ML estimates.

With ML-r²SCAN+U, we obtain for Sr3FeAlO6 (No. 167) (at 300 K) a lattice component of thermal conductivity (κl) of 5.2 W m-1 K-1.
With ML-r²SCAN+U, we obtain for Fr2KNi2H7 (No. 139) (at 300 K) a lattice component of thermal conductivity (κl) of 2.52 W m-1 K-1.
With ML-DFT (r2SCAN), we obtain for KLaSi (Pnma) (at 300 K) a lattice component of thermal conductivity (κl) of 1.58 W m-1 K-1.
Calculations on CuAl3PN5 (No. 20) (at 300 K) with ML-DFT (r2SCAN) yield a lattice component of thermal conductivity (κl) of 31.4 W m-1 K-1.
Calculations on arsenic(III) telluride (As2Te3) (No. 148) (at 300 K) with ML-r²SCAN+rVV10 yield a lattice component of thermal conductivity (κl) of 1.22 W m-1 K-1.
With ML-DFT (r2SCAN), we obtain for Na2CdTeS (No. 46) (at 300 K) a lattice component of thermal conductivity (κl) of 0.93 W m-1 K-1.
With ML-DFT (r2SCAN), we obtain for Y2Se4O11 (C2/c) (at 300 K) a lattice component of thermal conductivity (κl) of 1.85 W m-1 K-1.
Calculations on Li2BeSiS4 (I-4) (at 300 K) with ML-DFT (r2SCAN) yield a lattice component of thermal conductivity (κl) of 16.8 W m-1 K-1.
With ML-DFT (r2SCAN), we obtain for BiGa2Al(LaO3)4 (No. 5) (at 300 K) a lattice component of thermal conductivity (κl) of 2.43 W m-1 K-1.
Calculations on Co2TiO5 (Pnma) (at 300 K) with ML-DFT (r2SCAN) yield a lattice component of thermal conductivity (κl) of 24.0 W m-1 K-1.
With ML-r²SCAN+U, we obtain for K2Mn3(BrPO3)4 (No. 166) (at 300 K) a lattice component of thermal conductivity (κl) of 1.16 W m-1 K-1.
With ML-DFT (r2SCAN), we obtain for Sr2Cu2Se3 (No. 12) (at 300 K) a lattice component of thermal conductivity (κl) of 1.74 W m-1 K-1.
With ML-DFT (r2SCAN), we obtain for HgMg4S5 (No. 156) (at 300 K) a lattice component of thermal conductivity (κl) of 6.0 W m-1 K-1.
Calculations on Sr3ThTaAl2GaO12 (No. 156) (at 300 K) with ML-DFT (r2SCAN) yield a lattice component of thermal conductivity (κl) of 3.7 W m-1 K-1.
Calculations on SrMn(VO4)2 (No. 147) (at 300 K) with ML-r²SCAN+U yield a lattice component of thermal conductivity (κl) of 1.93 W m-1 K-1.
With ML-r²SCAN+rVV10, we obtain for MgHgZr2As4 (No. 82) (at 300 K) a lattice component of thermal conductivity (κl) of 2.03 W m-1 K-1.